| crystal | space group | method | ratio of absorption cross-section to particle volume for a small sphere suspended in water at wavelengths of 700 to 1350 nm [μm²/μm³] |
|---|---|---|---|
| CuPtSr6 | Amm2 | ML-r2SCAN | 7.51 |
| CuRhYGe2 | P4/nmm | ML-r2SCAN | 6.30 |
| InNiSr2N | P-4m2 | ML-r2SCAN | 7.92 |
| In4ScNi | R-3 | ML-r2SCAN | 3.75 |
| Ti12Ge3Te3S4O2 | Cmmm | ML-r2SCAN | 5.80 |
| Zr12B4Pt3C2Se10 | C2/m | ML-r2SCAN | 6.21 |
| Al6ZnPd5 | P2/m | ML-r2SCAN | 5.32 |
| BiPt2 | P4/nmm | ML-r2SCAN | 3.84 |